Estimates for ideal, clean interfaces

Compound	Method	Remark	Ideal work of separation [J/m2]
Cu2CdSnTe4 (001) deposited on LaOF (001)	ML-estimated r²SCAN+rVV10	-	0.34
ThGe (100) deposited on Pd2B (010)	ML-estimated r²SCAN+rVV10	-	2.46
P63/m Nb3Te4(10-10) on Fd-3m Ca2Nb2O7(110)	ML-estimated r²SCAN+rVV10	this method failed a lab check: work of separation	1.27
FePd (001) deposited on CuBSe2 (101)	ML-estimated r²SCAN+rVV10	this method failed a lab check: work of separation	2.75
IrGe (011) deposited on ZrTe (10-11)	ML-estimated r²SCAN+rVV10	-	2.8
Fe(110) on TaC(110) (rock salt structure)	ML-estimated r²SCAN+rVV10	this method has passed no lab check, and failed one on pairs that react	4.74
LaZn5 (10-10) deposited on Pt (100)	ML-estimated r²SCAN+rVV10	-	4.72
RbNdS2 (10-14) deposited on monoclinic Ga2O3 (100)	ML-estimated r²SCAN+rVV10	-	0.6